crystal  space group  system  functional  remark  result
orthorhombic TlNaBr4  #52  -  ML-r2SCAN+rVV10  -  gap to the next-higher conduction band 0.19 eV
tetragonal RuSnNi5O11  #140  -  ML-r2SCAN+U  -  volumetric mass density 6.12 g/cm3
Pd5B2 on GaP(110)  -  -  ML-r2SCAN with HSE06 band edges  this method failed a lab check  Schottky barrier to the valence band 0.91 eV
BaTe  Fm-3m  Sb on Te's site, in the growth that favours it most  ML-r2SCAN+rVV10 with HSE06 band edges  further charges may be stable  defect formation energy at the valence band maximum (q = 0) 0.94 eV